an ML model of a dielectric-dependent hybrid + SOC gives PbTiO3/LaAlO3 on KNb0.5Sb0.5O3(001) (remark: this method failed a lab check) a hole barrier from the first layer into the second of 1.06 eV.